Sr₃Ho₄O₉ (Cmm2) was studied in ML-DFT (r2SCAN), where its static dielectric constant κ equals 19.
Within ML-DFT (r2SCAN), Ti2TcO6 (P21/m) is found to have a static dielectric constant κ of 52.
Within ML-DFT (r2SCAN), LiYBe₉H₂₂ (Cc) is found to have a static dielectric constant κ of 7.
Within ML-DFT (r2SCAN), AlGeP (P3m1) is found to have a static dielectric constant κ of 11.
LiNaAs2O7 (P21) was studied in ML-r²SCAN+U and HSE06, where its static dielectric constant κ equals 6.2.
Sr₈Ti₂H₄BrN₉ (P2₁/c) was studied in ML-DFT (r2SCAN), where its static dielectric constant κ equals 16.
KLaHg₂Ti₄O₁₂ (Imm2) was studied in ML-r²SCANh, where its static dielectric constant κ equals 93.
PbSnTe2 (Pmc21) was studied in ML-r²SCAN and r²SCAN+rVV10, where its static dielectric constant κ equals 49.